CaFe2As2 (Ca122) (I4/mmm)
functional: ML-r2SCAN meta-GGA
remark: without LO-TO splitting
highest zone-center phonon frequency: 273 cm⁻¹

Pb3Gd4O9 (R32)
functional: ML-r²SCAN0
remark: without LO-TO splitting
highest zone-center phonon frequency: 648 cm⁻¹

Ca2RhPaO6 (Imm2)
functional: ML-r2SCAN meta-GGA
remark: without LO-TO splitting
highest zone-center phonon frequency: 708 cm⁻¹

Ni4O(AsO4)2 (P-1)
functional: ML-r2SCAN meta-GGA
remark: without LO-TO splitting
highest zone-center phonon frequency: 879 cm⁻¹

MgPtTeO6 (P-31c)
functional: ML-r2SCAN meta-GGA
remark: without LO-TO splitting
highest zone-center phonon frequency: 701 cm⁻¹

ordered ZnSe0.2Te0.8 (I-4)
functional: ML-r²SCANh
remark: without LO-TO splitting
highest zone-center phonon frequency: 206 cm⁻¹

Mg2ZnIn3Sb3 (Pmmm)
functional: ML-r2SCAN meta-GGA
remark: without LO-TO splitting
highest zone-center phonon frequency: 224 cm⁻¹

GeTa3O9 (Cc)
functional: ML-r²SCAN+U
remark: without LO-TO splitting
highest zone-center phonon frequency: 980 cm⁻¹

CaTiO3 (calcium titanate) (P-31m)
functional: ML-r2SCAN meta-GGA
remark: without LO-TO splitting
highest zone-center phonon frequency: 722 cm⁻¹

Cs2PtBr4Cl2 (I4/mmm)
functional: ML-r²SCAN+rVV10
remark: without LO-TO splitting
highest zone-center phonon frequency: 301 cm⁻¹

Ni4Pt5Ag (P4/mmm)
functional: ML-r2SCAN meta-GGA
remark: without LO-TO splitting
highest zone-center phonon frequency: 255 cm⁻¹

VSe4 (C2/c)
functional: ML-r²SCAN+rVV10
remark: without LO-TO splitting
highest zone-center phonon frequency: 352 cm⁻¹

Cs3Pu2CrGa2Br9 (P31c)
functional: ML-r²SCAN+U+rVV10
remark: without LO-TO splitting
highest zone-center phonon frequency: 225 cm⁻¹

MgW2PuO9 (P21)
functional: ML-r2SCAN meta-GGA
remark: without LO-TO splitting
highest zone-center phonon frequency: 924 cm⁻¹

Zn3N2 (zinc nitride) (P63/mmc)
functional: ML-r²SCANh
remark: without LO-TO splitting
highest zone-center phonon frequency: 614 cm⁻¹

Ba6CdHf(BO3)6 (R-3)
functional: ML-r2SCAN meta-GGA
remark: without LO-TO splitting
highest zone-center phonon frequency: 1316 cm⁻¹

AsOF (P21)
functional: ML-r²SCAN+rVV10
remark: without LO-TO splitting
highest zone-center phonon frequency: 783 cm⁻¹

C14H12ClN5 (P-1)
functional: ML-r²SCAN+rVV10
remark: without LO-TO splitting
highest zone-center phonon frequency: 3215 cm⁻¹

Mg2IrH5 (I4mm)
functional: ML-r2SCAN meta-GGA
remark: without LO-TO splitting
highest zone-center phonon frequency: 2254 cm⁻¹

BaTiF5 (C2/c)
functional: ML-r²SCAN+U
remark: without LO-TO splitting
highest zone-center phonon frequency: 580 cm⁻¹

Fr2AgF8 (I4/mmm)
functional: ML-r2SCAN meta-GGA
remark: without LO-TO splitting
highest zone-center phonon frequency: 658 cm⁻¹

C15H16N2O5 (P21)
functional: ML-r²SCAN+rVV10
remark: without LO-TO splitting
highest zone-center phonon frequency: 3307 cm⁻¹

CaScAsSe (R3m)
functional: ML-r²SCAN+rVV10
remark: without LO-TO splitting
highest zone-center phonon frequency: 276 cm⁻¹

Y4P6O21 (P42/mcm)
functional: ML-r²SCAN+rVV10
remark: without LO-TO splitting
highest zone-center phonon frequency: 1252 cm⁻¹